Wherever a method is named below, the value is a machine-learned estimate of what it would give, not a calculation or measurement. Some random noise has been added.

The ML-predicted HSE06 functional places the total binding energy (energy released on assembling the neutral cluster from isolated neutral defects) for a single SSn2V defect in germanium at 3.44 eV.
With the ML-predicted HSE06 functional, the defect-defect binding energy for the 1NN complex of a substitutional Li atom with substitutional Cl in Ge (remark: all defects neutral) works out to 2.48 eV.
The ML-predicted r2SCAN minimum segregation energy (interface minus semiconductor interior, at the most favourable site) for a single Pt interstitial at the interface of SiGe(001) with an overlayer of amorphous Si0.6Ca0.4O1.16N0.29 (remark: an idealized interface; a learned potential made the glass) is about -0.8 eV.
For NbIr on SiGe(001) with the Se_Si substitutional defect at the interface (remark: an idealized interface), we find the ML-predicted r2SCAN segregation energy (final minus initial energy as the dopant leaves the semiconductor interior for the best interface site) to be -1.7 eV.
With the ML-predicted HSE06 functional, the association energy (energy released on pairing, with all species neutral) for the first-neighbour pair formed by an extra B atom between lattice sites and N substituting for S in MoS2 (P63/mmc) works out to about 2.31 eV.
Within ML-predicted HSE06, the interstitial detachment energy (cost of moving the added interstitial far from the cluster, all species neutral) for a vacancy whose nearest neighbours include three Ga in Ge with a single Nb interstitial attached comes to 2.44 eV.
Checked the ML-predicted r2SCAN separation energy per unit area (after relaxation, impurity kept on the side that minimizes the energy) for a film of Zn(0001) on Ta2C(01-12) (anti-CdI2 structure) with an amount of B equivalent to 1/3 ML at the interface (remark: not checked against measurements) and got about 2.39 J/m2.
Entry for Ge containing an extra Co atom between lattice sites and the Na_Ge substitutional defect as nearest neighbours (remark: all defects neutral): ML-predicted HSE06 pairwise binding energy = 2.2 eV.
Property: binding energy (neutral pair relative to its separate neutral parts, positive if bound); system: the Fe_i defect and a single Ba atom replacing Mo on neighbouring sites in bulk 2H-MoS2; ML-predicted HSE06 value: 1.9 eV.
We consider Ge (Fd-3m) containing the C_Ge substitutional defect and interstitial Mo as nearest neighbours, for which the ML-predicted HSE06 defect binding energy (pair and separate parts all uncharged, positive means bound) is 1.6 eV.
ML-predicted HSE06 predicts the defect-defect binding energy for Ca substituting for Si directly beside Sb on the C sublattice in SiC (F-43m) (remark: all defects neutral) to be 2.3 eV.
The predicted defect-pair binding energy (all species neutral, positive for attraction) for the S-on-Sb substitution as a nearest neighbour of Si substituting for Sb in zinc-blende GaSb, using ML-predicted HSE06, is 0.8 eV.
The ML-predicted r2SCAN functional places the segregation energy per atom (most stable interface position minus a position inside the semiconductor) for the ScRh3 (relaxed from COD 2310176)/Si(001) interface with one F atom in an interstitial position (remark: an idealized interface) at -1.2 eV.
The ML-predicted r2SCAN prediction for the relaxed interfacial work of separation of Ca(111) deposited over 4.3 atoms/nm² of H on Al-ended V2AlC(0001) (211 MAX structure) (remark: not checked against measurements) is about 1.4 J/m².
